Estimates from a network trained on simulations for possibly hypothetical materials (not simulated directly):

Task: estimate the ML-r2SCAN+rVV10 result for the Ru(0001)/Ta-terminated Ta<sub>2</sub>N(10−11) interface (remark: this method failed a lab check).
Answer: work of separation 5.32 J/m^2

Q: What does ML-r2SCAN+rVV10 give for Zn(0001) on Sr-ended SrZrO3(010) (orthorhombic perovskite structure) (remark: this method failed a lab check)?
A: The work of separation is 0.82 J/m^2.

Task: estimate the ML-r2SCAN+rVV10 result for the TiN(001)/Mo<sub>2</sub>B(101) interface (remark: this method failed a lab check).
Answer: work of separation 2.90 J/m^2

Task: estimate the ML-r2SCAN+rVV10 result for Pd(001) on WO3(010) (monoclinic tungsten trioxide structure) (remark: this method failed a lab check).
Answer: work of separation 0.70 J/m^2

Q: What does ML-r2SCAN+rVV10 give for the Mg(0001)/ZnTiO<sub>3</sub>(0001) interface (remark: this method failed a lab check)?
A: The work of separation is 1.47 J/m^2.

Task: estimate the ML-r2SCAN+rVV10 result for the Ba(110)/VN(001) interface (remark: this method failed a lab check).
Answer: work of separation 1.25 J/m^2

Q: What does ML-r2SCAN+rVV10 give for Pd(001) on BAs(110) (zinc blende structure) (remark: this method failed a lab check)?
A: The work of separation is 2.88 J/m^2.

Q: What does ML-r2SCAN+rVV10 give for the Zn(0001)/ZnTiO<sub>3</sub>(10−14) interface (remark: this method failed a lab check)?
A: The work of separation is 0.61 J/m^2.

Q: What does ML-r2SCAN+rVV10 give for the Zr(0001)/Mo-terminated SrMoO<sub>3</sub>(001) interface (remark: this method failed a lab check)?
A: The work of separation is 3.60 J/m^2.

Task: estimate the ML-r2SCAN+rVV10 result for the CuZn(110)/V<sub>2</sub>C(110) interface (remark: this method failed a lab check).
Answer: work of separation 3.39 J/m^2

Task: estimate the ML-r2SCAN+rVV10 result for Ta(110) on LiCl(110) (rock salt structure) (remark: this method failed a lab check).
Answer: work of separation 0.73 J/m^2

Task: estimate the ML-r2SCAN+rVV10 result for the Co(0001)/ZnF<sub>2</sub>(110) interface (remark: this method failed a lab check).
Answer: work of separation 0.79 J/m^2

Task: estimate the ML-r2SCAN+rVV10 result for the Y(0001)/TaSi<sub>2</sub>(10−11) interface (remark: this method failed a lab check).
Answer: work of separation 3.29 J/m^2

Q: What does ML-r2SCAN+rVV10 give for Ni(001) on TaN-ended Ta2N(11−21) (ε-Fe2N structure) (remark: this method failed a lab check)?
A: The work of separation is 4.56 J/m^2.

Task: estimate the ML-r2SCAN+rVV10 result for the Sr(111)/Sc-terminated ScB<sub>2</sub>(0001) interface (remark: this method failed a lab check).
Answer: work of separation 1.40 J/m^2

Task: estimate the ML-r2SCAN+rVV10 result for the Sr(111)/Ta<sub>2</sub>O<sub>5</sub>(100) interface (remark: this method failed a lab check).
Answer: work of separation 1.62 J/m^2

Task: estimate the ML-r2SCAN+rVV10 result for the Ag(001)/Ti-terminated TiB<sub>2</sub>(0001) interface (remark: this method failed a lab check).
Answer: work of separation 3.33 J/m^2

Task: estimate the ML-r2SCAN+rVV10 result for the Sr(001)/BeAl<sub>2</sub>O<sub>4</sub>(100) interface (remark: this method failed a lab check).
Answer: work of separation 1.66 J/m^2

Task: estimate the ML-r2SCAN+rVV10 result for the Mg(0001)/TaN-terminated Ta<sub>2</sub>N(11−21) interface (remark: this method failed a lab check).
Answer: work of separation 2.29 J/m^2

Task: estimate the ML-r2SCAN+rVV10 result for the Li(110)/MgWO<sub>4</sub>(010) interface (remark: this method failed a lab check).
Answer: work of separation 1.09 J/m^2

Q: What does ML-r2SCAN+rVV10 give for the CuPd(110)/Sn-terminated Ti<sub>2</sub>SnC(0001) interface (remark: this method failed a lab check)?
A: The work of separation is 2.95 J/m^2.

Task: estimate the ML-r2SCAN+rVV10 result for the Sn(100)/Pt<sub>2</sub>Si(112) interface (remark: this method failed a lab check).
Answer: work of separation 1.93 J/m^2

Q: What does ML-r2SCAN+rVV10 give for the Mo(110)/WSi<sub>2</sub>(101) interface (remark: this method failed a lab check)?
A: The work of separation is 4.53 J/m^2.

Task: estimate the ML-r2SCAN+rVV10 result for Al3Sc(111) on MoB(110) (α-MoB structure) (remark: this method failed a lab check).
Answer: work of separation 3.13 J/m^2

Task: estimate the ML-r2SCAN+rVV10 result for the W(110)/PtSi(210) interface (remark: this method failed a lab check).
Answer: work of separation 3.81 J/m^2

Task: estimate the ML-r2SCAN+rVV10 result for the Na(110)/Ta<sub>2</sub>C(01−11) interface (remark: this method failed a lab check).
Answer: work of separation 1.19 J/m^2

Q: What does ML-r2SCAN+rVV10 give for the Tl(0001)/PtSi(011) interface (remark: this method failed a lab check)?
A: The work of separation is 1.39 J/m^2.

Task: estimate the ML-r2SCAN+rVV10 result for TiN(001) on La-ended La2SiO5(010) (X1 oxyorthosilicate structure) (remark: this method failed a lab check).
Answer: work of separation 1.08 J/m^2

Q: What does ML-r2SCAN+rVV10 give for the Al(111)/Sn-terminated CaSnO<sub>3</sub>(010) interface (remark: this method failed a lab check)?
A: The work of separation is 2.20 J/m^2.

Task: estimate the ML-r2SCAN+rVV10 result for the TiN(001)/SrF<sub>2</sub>(110) interface (remark: this method failed a lab check).
Answer: work of separation 0.67 J/m^2

Q: What does ML-r2SCAN+rVV10 give for the Sb(0001)/N-terminated Ti<sub>3</sub>AlN(111) interface (remark: this method failed a lab check)?
A: The work of separation is 1.03 J/m^2.

Task: estimate the ML-r2SCAN+rVV10 result for the Pd(111)/YTaO<sub>4</sub>(−111) interface (remark: this method failed a lab check).
Answer: work of separation 1.08 J/m^2